{"formula": "cubic N4Sc3Tl", "sg": "P-43m, no. 215", "case": "Va(N) center", "xc": "ML-HSE06 hybrid DFT", "remark": "further charges may be stable", "transition level above valence band (+1/0) [eV]": 2.17}
{"formula": "tetragonal PtS", "sg": "P4_2/m, no. 84", "case": "Br(S) center", "xc": "ML-r²SCAN with HSE06 band edges", "remark": "further charges may be stable", "transition level above valence band (+1/0) [eV]": 1.23}